# Surrogate-model predictions for known or invented materials (not simulated directly)

[ML-r2SCAN] KGd2CuS4 [Cmcm], at 300 K: four phonon percent of heat carrying phonons scattering = 12.4
[ML-r2SCAN+U] PbCoF6 [R-3, no. 148], T/K = 300: four phonon percent of heat carrying phonons scattering = 11.8
[ML-r2SCAN] K24Ba6Ga2Po3Bi12 [P-1], at 300 K: four phonon percent of heat carrying phonons scattering = 10.9
[ML-r2SCAN] SrNi(SeO3)2 [P21/c, no. 14], T/K = 300: four phonon percent of heat carrying phonons scattering = 12.4